Calculated results with some random noise added

At the approximate DFT (r2SCAN) level, Co hopping between interstitial positions in monoclinic HfO₂ (+2 charge state, unpaired electrons: 1) (remark: If the spin changes on the way, to 3 unpaired electrons, the barrier in r2SCAN could be as low as 3.10 eV; If the spin changes on the way, to 3 unpaired electrons, the barrier in HSE06 could be as low as 2.89 eV) shows a migration barrier (along [1 0 1]) of 3.77 eV.